# Machine-learning estimates for possibly hypothetical materials (not first-principles results)

Q: What does ML-r2SCAN+rVV10 give for the dilute limit of Ca doping in Sn (R3̄m)?
A: The heat of solution from its element is -0.62 eV.

Task: estimate the ML-r2SCAN+rVV10 result for Ba₈AgGa₂(101) (C2/m).
Answer: surface energy 0.46 J/m2

Task: estimate the ML-r2SCAN meta-GGA result for Hf₄W₃Mo₃Re₂(112̄0) (P6̄m2).
Answer: surface energy 3.08 J/m2

Task: estimate the ML-r2SCAN+rVV10 with HSE06 band edges result for Cu3Au(111) on MgWO4(−111) (wolframite structure).
Answer: electron barrier 0.84 eV

Q: What does ML-r2SCAN+rVV10 with HSE06 band edges give for HfO₂ (101) (tetragonal zirconia structure) covered by Re (0001)?
A: The electron barrier is 2.38 eV.

Q: What does ML-r2SCAN meta-GGA give for Cs4Hg3Zn3Si2Se12 (C2/c)?
A: The formation energy is -0.87 eV/atom.

Q: What does ML-r2SCAN+rVV10 give for ScAg₂Ga(221) (Fm3̄m)?
A: The work function is 3.95 eV.

Task: estimate the ML-r2SCAN+rVV10 result for orthorhombic HfSi (210) grown on orthorhombic Rb₂PtS₂ (001) (remark: this method failed a lab check).
Answer: work of separation 0.43 J/m²